Formula  Space group  Case  Functional  Remark  Result
CuAlSeS  Cc  -  ML-r2SCAN  without LO-TO splitting  highest Γ-point phonon frequency 428 cm-1
BeO (10−10)/Pt3Sn (111) interface  -  -  ML-r2SCAN+rVV10 with HSE06 band edges  -  ΦBn 5.75 eV
amorphous 33.1Al2O3–52.9ZnO–14Ta2O5 (mol%)  -  -  ML-r2SCAN+rVV10  a learned potential made the glass  material density 5.30 g cm⁻³
CsKLiCl3  Cmcm  -  ML-r2SCAN+rVV10  -  electron effective mass m* 0.46 m_0
Hf2Zr3TiC3Se3 (0001) surface  P-6m2  -  ML-r2SCAN  -  DFT-r2SCAN adsorption energy of atomic hydrogen -1.25 eV
V3Rh/AlSb (001)  -  -  ML-r2SCAN  -  energy per unit interface area 0.86 J/m^2
MgZnO2  P3m1  substitutional fluorine impurity at the oxygen site, Δμ at the growth limit of lowest defect ΔHf  ML-r2SCAN with HSE06 band edges  further charges may be stable  ΔHf (EF = E_VBM + Eg/2) -0.28 eV
BaAc2ZrNpO9  P2_1/c  -  ML-HSE06  -  high-frequency dielectric constant 4.17
CaSnF6  R-3  F vacancy  ML-DD-RSH-CAM  further charges may be stable  (0/−) acceptor level above the valence band 9.34 eV
CaGa6Fe2Se2S12  Ibam  -  ML-r2SCAN  -  effective mass of a hole (m*h) 6.4 m_0
W4FeOs3Sb4  P-43m  -  ML-HSE06  -  predicted band-gap energy 0.46 eV
Li2Ta4Ge2O15  R3m  -  ML-r2SCAN  -  ε_elec from r2SCAN 4.20